Estimates from a network trained on simulations for possibly hypothetical materials (not simulated directly).

Q: What does ML-r2SCAN+rVV10 give for the Pm-3m Ba3SnO(100)/C2/m CuAl(001) interface?
A: The contact potential is -1.58 eV.